Estimates for ideal, clean interfaces

Task: estimate the ML-predicted r2SCAN+rVV10 result for monoclinic MoO2(010)/AlInN2(010) [wurtzite (10-10)] (remark: this method failed a lab check: work of separation).
Answer: interface separation energy 1.3 J m-2

Q: What does ML-predicted r2SCAN+rVV10 give for Fm-3m Ca(100) on R3m MoS2(0001) (remark: this method failed a lab check: work of separation)?
A: The interface separation energy is 1.4 J m-2.

Task: estimate the ML-predicted r2SCAN+rVV10 result for PrB6(111)/CaTi2O4(010).
Answer: interface separation energy 1.8 J m-2

Q: What does ML-predicted r2SCAN+rVV10 give for Y2BiO2(101)/MgPdF6(01-12) (remark: this method failed a lab check: work of separation)?
A: The interface separation energy is 3.4 J m-2.

Task: estimate the ML-predicted r2SCAN+rVV10 result for Cs(111)/WS2(0001) (remark: this method failed a lab check: work of separation).
Answer: interface separation energy 0.6 J m-2

Q: What does ML-predicted r2SCAN+rVV10 give for V3B4(001)/Ta4N5(001)?
A: The interface separation energy is 5.9 J m-2.

Task: estimate the ML-predicted r2SCAN+rVV10 result for Zr(0001) on CaF2(111) (fluorite structure) (remark: this method failed a lab check: a work of adhesion's change between two substrates).
Answer: work of interfacial separation per unit area 0.8 J m-2

Q: What does ML-predicted r2SCAN+rVV10 give for Im-3m Ta(110) on Pnnm CrB4(100)?
A: The interface separation energy is 7.7 J m-2.

Q: What does ML-predicted r2SCAN+rVV10 give for Fm-3m LiF(100) on P4/nmm SnO(001)?
A: The interface separation energy is 0.2 J m-2.

Q: What does ML-predicted r2SCAN+rVV10 give for ZrGe2(021)/SrSn2As2(0001)?
A: The interface separation energy is 0.8 J m-2.

Q: What does ML-predicted r2SCAN+rVV10 give for Nb(110)/BiCuS2(001) (remark: this method failed a lab check: work of separation)?
A: The interface separation energy is 3.1 J m-2.

Task: estimate the ML-predicted r2SCAN+rVV10 result for InGaZnO4(11-20)/HfSiO4(101).
Answer: interface separation energy 1.6 J m-2

Q: What does ML-predicted r2SCAN+rVV10 give for P63/mmc Ru(0001) on I4/mmm Na2HgO2(001) (remark: this method failed a lab check: work of separation)?
A: The interface separation energy is 0.7 J m-2.

Task: estimate the ML-predicted r2SCAN+rVV10 result for Cs2PtC2(10-10)/InN(10-10).
Answer: interface separation energy 0.6 J m-2

Q: What does ML-predicted r2SCAN+rVV10 give for BiOBr(001)/Cu2S(101)?
A: The interface separation energy is 0.3 J m-2.

Task: estimate the ML-predicted r2SCAN+rVV10 result for HoTl(110)/Ra(110).
Answer: interface separation energy 1.3 J m-2

Task: estimate the ML-predicted r2SCAN+rVV10 result for TaNi2(110)/cubic TaN(100).
Answer: interface separation energy 3.1 J m-2

Q: What does ML-predicted r2SCAN+rVV10 give for I4/m Nb5Te4(100) on Im-3m Mo(100)?
A: The interface separation energy is 2.1 J m-2.

Q: What does ML-predicted r2SCAN+rVV10 give for Ti3Al(0001)/Cu(110)?
A: The interface separation energy is 3.8 J m-2.

Q: What does ML-predicted r2SCAN+rVV10 give for Cu2ZnGeSe4(001)/LaCuOSe(102)?
A: The interface separation energy is 0.7 J m-2.

Task: estimate the ML-predicted r2SCAN+rVV10 result for Ni2Ge(001)/K2HgO2(110) (remark: this method failed a lab check: work of separation).
Answer: interface separation energy 1.3 J m-2

Q: What does ML-predicted r2SCAN+rVV10 give for Al(001)/LaAlO3(10−10) (rhombohedral perovskite type) (remark: this method failed a lab check: a work of adhesion's change between two substrates)?
A: The work of interfacial separation per unit area is 1 J m-2.

Task: estimate the ML-predicted r2SCAN+rVV10 result for Pnma FeB(110) on R-3m Ti8C5(01-12).
Answer: interface separation energy 3.5 J m-2

Q: What does ML-predicted r2SCAN+rVV10 give for Ni(111)/VB(111) (CrB type) (remark: this method has passed no lab check, and failed one on pairs that react)?
A: The work of interfacial separation per unit area is 5 J m-2.

Q: What does ML-predicted r2SCAN+rVV10 give for Zr(0001)/RuO2(100) (rutile type) (remark: this method has passed no lab check, and failed one on pairs that react)?
A: The work of interfacial separation per unit area is 5.8 J m-2.

Q: What does ML-predicted r2SCAN+rVV10 give for Zr2Si(101)/VRh3(110)?
A: The interface separation energy is 4.8 J m-2.

Task: estimate the ML-predicted r2SCAN+rVV10 result for PtS(101)/RbAlF4(001).
Answer: interface separation energy 0.1 J m-2

Q: What does ML-predicted r2SCAN+rVV10 give for Ni3Se2(01-12)/TiSi2(010) [Fddd]?
A: The interface separation energy is 2.5 J m-2.

Q: What does ML-predicted r2SCAN+rVV10 give for MgCu2(111)/NbSe2(0001)?
A: The interface separation energy is 1.6 J m-2.

Q: What does ML-predicted r2SCAN+rVV10 give for MoB(001)/Ni3Sn4(001)?
A: The interface separation energy is 2.7 J m-2.

Q: What does ML-predicted r2SCAN+rVV10 give for Zr2Se(010)/BaHI(001) (remark: this method failed a lab check: work of separation)?
A: The interface separation energy is 0.5 J m-2.

Task: estimate the ML-predicted r2SCAN+rVV10 result for Ta2N(0001)/BaHCl(001) (remark: this method failed a lab check: work of separation).
Answer: interface separation energy 0.7 J m-2